Cs2K5Ga2Ag2As5 in Ibam, #72 / ML-r2SCAN meta-GGA / electronic part of the relative permittivity at the r²SCAN level: 6.8
Y2TiO3(O2)2 in C2/m, #12 / ML-r2SCAN meta-GGA / high-frequency dielectric constant: 4.1
Ag2Ba2FeNb3O12 in R3m, #160 / ML-PBEsol+U / high-frequency dielectric constant: 7.2
KDy2CuO4 in P63/mmc, #194 / ML-r2SCAN+U and HSE06 / high-frequency dielectric constant: 3.6
ZnAl2SnN2P2 in C2, #5 / ML-r2SCAN meta-GGA / electronic part of the relative permittivity at the r²SCAN level: 7.4
K2ScNbSe4 in Fddd / ML-r2SCAN and r2SCAN+rVV10 / high-frequency dielectric constant: 7.5
K4MgO3 in R-3m, #166 / ML-r2SCAN meta-GGA / electronic part of the relative permittivity at the r²SCAN level: 2.8
Y2MgRuO8 in C2, #5 / ML-HSE06 hybrid DFT / high-frequency dielectric constant: 6.2